Properties predicted by machine learning (not first-principles results).

When CaZn(SnO3)2 (space group R-3) (at a temperature of 300 K) is calculated with ML-DFT (r2SCAN), the lattice part of the thermal conductivity along c is 4.1 W/mK.

We ran ML-r2SCAN+rVV10 on ThMgI6 (space group P-31c) (at a temperature of 300 K) and found that its lattice part of the thermal conductivity along c is 0.43 W/mK.

We ran ML-r2SCAN+U on ZnSb2O6 (space group C2/m) (at a temperature of 300 K) and found that its lattice part of the thermal conductivity along c is 6.7 W/mK.

When MnGa2TeO8 (space group Cmmm) (at 300 K) is calculated with ML-r2SCAN+U, the lattice part of the thermal conductivity along c is 29.4 W/mK.

We ran ML-r2SCAN+U on CaFeScO4 (space group Cmcm) (at a temperature of 300 K) and found that its lattice part of the thermal conductivity along c is 19.0 W/mK.

When LaCrSbO6 (space group P4_2nm) (at a temperature of 300 K) is calculated with ML-r2SCAN+U, the lattice part of the thermal conductivity along c is 3.7 W/mK.

When Ba5V3O12Br (space group P6_3/m) (at a temperature of 300 K) is calculated with ML-DFT (r2SCAN), the lattice part of the thermal conductivity along c is 1.18 W/mK.

We ran ML-r2SCAN+rVV10 on TlBiIn2I6 (space group I4/mcm) (at a temperature of 300 K) and found that its lattice part of the thermal conductivity along c is 0.311 W/mK.

We ran ML-DFT (r2SCAN) on CsGdMo2O8 (space group P2/c) (at a temperature of 300 K) and found that its lattice part of the thermal conductivity along c is 1.16 W/mK.

We ran ML-DFT (r2SCAN) on NaP4N7 (space group Pnma) (at 300 K) and found that its lattice part of the thermal conductivity along c is 14.5 W/mK.

When Ba4Cu2B4Se9S3 (space group R-3) (at a temperature of 300 K) is calculated with ML-DFT (r2SCAN), the lattice part of the thermal conductivity along c is 0.53 W/mK.

We ran ML-r2SCAN+rVV10 on KLiPoSe (space group C2/m) (at a temperature of 300 K) and found that its lattice part of the thermal conductivity along c is 0.92 W/mK.

When CaY2Te4 (space group R-3m) (at a temperature of 300 K) is calculated with ML-r2SCAN+rVV10, the lattice part of the thermal conductivity along c is 1.52 W/mK.

When Sr2BaS3 (space group P-3m1) (at a temperature of 300 K) is calculated with ML-r2SCAN+rVV10, the lattice part of the thermal conductivity along c is 5.8 W/mK.

We ran ML-DFT (r2SCAN) on Sr3LaRhO6 (space group R-3c) (at a temperature of 300 K) and found that its lattice part of the thermal conductivity along c is 5.2 W/mK.

We ran ML-DFT (r2SCAN) on Nd2CuS4 (space group P21/c) (at 300 K) and found that its lattice part of the thermal conductivity along c is 0.75 W/mK.

When La2SiO4Te (space group Pbcm) (at 300 K) is calculated with ML-DFT (r2SCAN), the lattice part of the thermal conductivity along c is 2.30 W/mK.

When RbBaPS4 (space group Pnma) (at 300 K) is calculated with ML-r2SCAN+rVV10, the lattice part of the thermal conductivity along c is 0.40 W/mK.

We ran ML-r2SCAN+rVV10 on Ca3Te2Se (space group P-3m1) (at a temperature of 300 K) and found that its lattice part of the thermal conductivity along c is 6.3 W/mK.

We ran ML-DFT (r2SCAN) on Al3InRu2Au6Se8S4 (space group P-1) (at a temperature of 300 K) and found that its lattice part of the thermal conductivity along c is 1.62 W/mK.

We ran ML-DFT (r2SCAN) on CsTlO2 (space group R-3m) (at 300 K) and found that its lattice part of the thermal conductivity along c is 2.62 W/mK.

When SnO(OH) (space group P2_1/c) (at a temperature of 300 K) is calculated with ML-r2SCAN+U, the lattice part of the thermal conductivity along c is 4.8 W/mK.

We ran ML-DFT (r2SCAN) on Ag2SiSe3 (space group Cmc21) (at 300 K) and found that its lattice part of the thermal conductivity along c is 0.46 W/mK.

We ran ML-DFT (r2SCAN) on IrAs2O7 (space group P-1) (at a temperature of 300 K) and found that its lattice part of the thermal conductivity along c is 6.9 W/mK.

We ran ML-DFT (r2SCAN) on Sr3BiAlO6 (space group P2_1/c) (at a temperature of 300 K) and found that its lattice part of the thermal conductivity along c is 3.39 W/mK.

When K2MgSnTe4 (space group I-4) (at a temperature of 300 K) is calculated with ML-r2SCAN+rVV10, the lattice part of the thermal conductivity along c is 0.50 W/mK.

We ran ML-r2SCAN+rVV10 on Pb2Al2Te3S (space group C2) (at a temperature of 300 K) and found that its lattice part of the thermal conductivity along c is 0.79 W/mK.

When SrCaMgSbAs (space group Cmc2_1) (at a temperature of 300 K) is calculated with ML-r2SCAN+rVV10, the lattice part of the thermal conductivity along c is 2.32 W/mK.

We ran ML-r2SCAN+rVV10 on MnZnSb6Se4S7 (space group P4/nmm) (at a temperature of 300 K) and found that its lattice part of the thermal conductivity along c is 0.74 W/mK.

We ran ML-DFT (r2SCAN) on Sc3NbSb4S9O5 (space group P-1) (at a temperature of 300 K) and found that its lattice part of the thermal conductivity along c is 1.01 W/mK.

We ran ML-DFT (r2SCAN) on Hf4SiSN8 (space group P4_2/n) (at a temperature of 300 K) and found that its lattice part of the thermal conductivity along c is 6.2 W/mK.

When Sr2ThO4 (space group Cmce) (at 300 K) is calculated with ML-DFT (r2SCAN), the lattice part of the thermal conductivity along c is 4.4 W/mK.